Predictions of a model fitted to DFT for materials that may not exist:

Crystal, Space group, Case, Functional, Remark, Result
"a-Lu–Te–O (21 at.% Lu, 15.8 at.% Te and 63.2 at.% O)", -, -, ML-r2SCAN, a learned potential made the glass, static dielectric constant 15.3
Ca3Sc2Ge2, Immm, -, ML-r2SCAN, -, resistivity at 300 K 101 μΩ cm
Hf-terminated orthorhombic perovskite-structured SrHfO3 (101)/Ga (010) interface, -, -, ML-r²SCAN+rVV10, this method failed a lab check, work of separation 1.09 J/m²
hexagonal Sr6AlN5, P63/mcm, -, ML-r2SCAN, -, electronic permittivity 5.29
triclinic tin monocarbide(11-1), P-1, -, ML-RPBE, -, adsorption energy of N by RPBE 0.75 eV
trigonal Mg4ZrScTi3N9, P3112, -, an ML model of an optimally tuned hybrid with spin-orbit coupling, -, estimated band gap 1.36 eV
tetragonal AgBiPdF6, P42nm, -, ML-HSE06, -, estimated band gap 3.16 eV
monoclinic Th2Ag2C3(11-1), C2/m, -, ML-r2SCAN, -, surface energy 1.12 J/m²
Si0.75Ge0.25/ZnSe0.8125Te0.1875 on Si0.96Ge0.04(001), -, -, ML-HSE06 + spin-orbit coupling, this method failed a lab check, electron barrier from the first layer into the second 0.24 eV
tetragonal Sc8Fe2Ni3Pd2, I4/mmm, -, ML-r2SCAN, -, energy of formation -0.42 eV per atom
monoclinic SrCdSc2O5, P21/c, "Sr-site Li, in the growth environment that most promotes this defect", ML-r²SCAN with HSE06 band edges, further charges may be stable, formation energy with Fermi level in mid gap 0.43 eV
amorphous Zr0.9La0.1O1.95/GaN heterojunction, -, -, ML-r²SCAN with hybrid band edges, a learned potential made the glass; this method failed a lab check, electron barrier 1.39 eV